ML-r2SCAN predicts that SiGe(110) covered by IrTe2 has a specific interfacial energy of 0.42 J m-2.

ML-r2SCAN predicts that amorphous Hf74Sc17Si9 oxide (remark: a learned potential made the glass) has an ε(0) of 17.6.

ML-r²SCAN+rVV10 gives amorphous Ti55Hf38Pb7 oxide (remark: a learned potential made the glass) a gravimetric density of 6.55 g/cc.

ML-r2SCAN gives a (114) slab of Ru4Al3P [Pmmm] an adsorption energy E_ads of H at the r2SCAN level of -0.72 eV.

ML-r2SCAN predicts that CaCo2H6 [P6/mmm] has a formation energy from the elements of -0.22 eV/atom.

ML-r2SCAN gives TiCuGe [I4/mmm] an average linear thermal expansion coefficient at 300 K of 11.3 ppm/K.

ML-r2SCAN predicts that CuPtTeO6 [I-43m] (at 300 K) has a monoisotopic lattice thermal conductivity of 11.3 W/mK.

ML-r2SCAN gives melt-quenched amorphous Si29.7Al5.2O60.5N4.6 (remark: a learned potential made the glass) a predicted electronic gap counting tail states of 4.47 eV.

ML-r²SCAN+rVV10 gives amorphous Ta47Si31Hf22 oxide (remark: a learned potential made the glass) a ΔE_form of -3.13 eV/atom.

ML-r2SCAN predicts that a (310) slab of LaAu2Zn4 [P42/mnm] has a workfunction of 3.72 eV.

ML-r²SCAN+rVV10 predicts that a (0001) slab of Li3CaBi2 [P-3m1] has a γ_surf of 0.49 J m-2.

ML-r²SCAN+rVV10 predicts that Sr2ScGaO5 [Ima2] has a formation energy from the elements of -3.15 eV/atom.